Machine-learning estimates, not calculations

crystal; space group; system; functional; remark; result
monoclinic HfO₂; P2₁/c; defect pair of an In-for-Hf substitution and a C-for-Hf substitution (In_Hf–C_Hf); ML-HSE06; shallow levels aren't counted; transition level above valence band (+1/0) 0.78 eV
wurtzite GaN; -; defect pair of a Ga interstitial and a F-for-N substitution (Gaᵢ–F_N); ML-estimated HSE06; -; binding energy (positive if they attract) (F_N(0) + Ga_i(+1) + e⁻ → F_N–Ga_i(0)) 1.93 eV
monoclinic ZrO2; P21/c; Be on Zr's site next to La on Zr's site; ML-HSE06; -; binding energy (positive if they attract) (Be_Zr(+1) + La_Zr(0) → Be_Zr–La_Zr(+1)) 1.69 eV
HfZrO4; Pc; Sc on Hf's site next to interstitial Cu, an ordered alloy; ML-HSE06; -; binding energy (positive if they attract) (Sc_Hf(-1) + Cu_i(+1) → Sc_Hf–Cu_i(0)) 0.43 eV
wurtzite OZn; P6₃mc; defect pair of a C-for-O substitution and a C-for-O substitution (C_O–C_O); ML-HSE06; shallow levels aren't counted; transition level above valence band (+3/+2) 0.96 eV
hexagonal BN; -; Pdᵢ diffusion, q=+2; estimated r2SCAN; -; migration barrier 0.41 eV
4H-CSi; P6₃mc; defect pair of a W-for-C substitution and a B-for-Si substitution (W_C–B_Si); ML-estimated HSE06; -; binding energy (positive if they attract) (between neutral defects) 3.96 eV
monoclinic Ga₂O₃; -; defect pair of Cl in an interstitial position and a Fe-for-Ga substitution (Clᵢ–Fe_Ga); estimated HSE06; -; binding energy (positive if they attract) (Fe_Ga(0) + Cl_i(-1) → Fe_Ga–Cl_i(-1)) 0.52 eV